Crystal & Symmetry & Functional & Reflectance at a wavelength of 650 nm [%] \\
\hline
La2Rh2Zn & Immm & ML-r2SCAN meta-GGA & 49.1 \\
RbBaAu3 & Cmcm & ML-r2SCAN meta-GGA & 39.7 \\
Ti3Nb11CuIr3 & R3m & ML-r2SCAN meta-GGA & 65.2 \\
Mg3Al15Ag5Bi3Sb & P4/mmm & ML-r2SCAN meta-GGA & 68.6 \\
Ca2ZnGa3 & Pmc21 & ML-r2SCAN meta-GGA & 59.8 \\
Rh3InPtSe2 & R-3m & ML-r2SCAN meta-GGA & 56.0 \\
Sc2AgGa & Fm-3m & ML-r2SCAN meta-GGA & 48.5 \\
SmPdP & Pnma & ML-r2SCAN meta-GGA & 46.1 \\
BaRu2Sn & Fm-3m & ML-r2SCAN meta-GGA & 51.3 \\
MnAlSi6Ir5Pd6 & Immm & ML-r2SCAN meta-GGA & 51.7 \\
Ca2AcIr & Cmcm & ML-r²SCAN+rVV10 & 50.2 \\
TiCrRhZn & F-43m & ML-r2SCAN meta-GGA & 55.7 \\
Li4SnC2S & P-6m2 & ML-r2SCAN meta-GGA & 39.5 \\
Ba2Sr2ZnSi4Pd7 & R-3m & ML-r2SCAN meta-GGA & 54.6 \\
Rh7Pt2 & P2/m & ML-r2SCAN meta-GGA & 82.2 \\
Zr2IrGa2 & Immm & ML-r2SCAN meta-GGA & 51.7 \\
In2Mg6Si & P-3m1 & ML-r2SCAN meta-GGA & 71.4 \\
Zr6ZnSb2 & P-62m & ML-r2SCAN meta-GGA & 55.5 \\
Gd5Mg7Si10Ni7Ge14 & I4mm & ML-r2SCAN meta-GGA & 55.0 \\
CuPt6Pd & P4/mmm & ML-r2SCAN meta-GGA & 77.5 \\
CePd2As3 & P6/mmm & ML-r2SCAN meta-GGA & 51.8 \\
Ba5CaEuIn3Cu2Pt4 & Pmm2 & ML-r2SCAN meta-GGA & 50.9 \\
SrY & P-3m1 & ML-r2SCAN meta-GGA & 55.0 \\
YFeRuP2 & P-4m2 & ML-r2SCAN meta-GGA & 47.4 \\
LaSr3Mg2 & Pmma & ML-r2SCAN meta-GGA & 62.9 \\
CuCrTiS4 & Imma & ML-r2SCAN meta-GGA & 38.8 \\
Pt5Zn4Ga & Pmmm & ML-r2SCAN meta-GGA & 58.8 \\
BaPd2SnSb & P4/nmm & ML-r2SCAN meta-GGA & 63.6 \\
Sr3Fe8P8 & P4/mmm & ML-r2SCAN meta-GGA & 48.0 \\
V6MoGe & Amm2 & ML-r2SCAN meta-GGA & 58.5 \\
TmBAl4 & I4/mmm & ML-r2SCAN meta-GGA & 62.3 \\
Sc4CoRh2In & R-3m & ML-r2SCAN meta-GGA & 44.0 \\